Estimated by a model fitted to DFT

When P63/mmc Ru(10-10) on P4/mmm FePt(001) is calculated with ML-estimated r2SCAN+rVV10, the interfacial work of separation is 5.38 J/m2.

When YbHg(100) on a Cu(111) substrate is calculated with ML-estimated r2SCAN+rVV10, the interfacial work of separation is 2.61 J/m2.

We ran ML-estimated r2SCAN+rVV10 on Co2Si(100) on a CoSi2(110) substrate and found that its interfacial work of separation is 4.39 J/m2.

When AlB2-type YSi2(10-11) on a SrCu2O2(100) substrate is calculated with ML-estimated r2SCAN+rVV10 (remark: this method failed a lab check: work of separation), the interfacial work of separation is 1.08 J/m2.

When P63/mmc La(0001) on Fm-3m BaO(100) is calculated with ML-estimated r2SCAN+rVV10 (remark: this method failed a lab check: work of separation), the interfacial work of separation is 0.91 J/m2.

We ran ML-estimated r2SCAN+rVV10 on TaIrTe4(001) on a fcc Co(111) substrate and found that its interfacial work of separation is 1.43 J/m2.

We ran ML-estimated r2SCAN+rVV10 on a Ru(0001) coating on Ta2Si(101) (remark: this method has passed no lab check, and failed one on pairs that react) and found that its interfacial work of separation is 5.14 J/m2.

We ran ML-estimated r2SCAN+rVV10 on NdCd(110) on an Ag(111) substrate and found that its interfacial work of separation is 2.01 J/m2.